Please note that all values here are machine-learned estimates of the indicated method's results, not actual calculations or measurements. Some random noise has been added.

Evaluating the binding energy of the added interstitial for Ge (Fd-3m) containing the Zr_i defect attached to the dopant-decorated vacancy Al3V (remark: all defects neutral) with ML-HSE06 gives 2.1 eV.
Result for the W-on-Si substitution in the first coordination shell of B at a site normally held by Si in SiGe, ordered as zinc blende (the real alloy is random), ML-HSE06 level, binding energy (energy released when two neutral defects form a neutral pair): 0.1 eV.
In this work, the association energy (energy released on pairing, with all species neutral) for the nearest-neighbour pair of an interstitial C atom and Sn occupying one Ge site in Ge at the ML-HSE06 level is 0.4 eV.
When a vacant site bordered by two Sb and two C in substitutional positions in silicon (remark: all defects neutral) is treated with ML-HSE06, the total vacancy-dopant binding energy is 4.1 eV.
The ML-HSE06 value of the pairing energy (isolated neutral defects minus neutral pair, positive if bound) for a pair of adjacent defects in silicon comprising the vanadium interstitial and the Ta-on-Si substitution is about 1.7 eV.
Our ML-HSE06 estimate of the trapping energy (energy released when the neutral cluster binds one more neutral interstitial) for a complex of one vacancy and one B on adjoining lattice sites in Ge with one F atom in an interstitial position attached is 2.63 eV.
According to ML-HSE06, the pairing energy (isolated neutral defects minus neutral pair, positive if bound) for a defect pair in SiGe (F-43m) with the Fe-on-Ge substitution next to one vanadium atom in place of a host Si atom equals 2.8 eV.
For Fe at a site normally held by Ge paired with B substituting for Ge at nearest-neighbour distance in SiGe, ordered as zinc blende (the real alloy is random), the neutral-pair binding energy expected from ML-HSE06 is 0.3 eV.
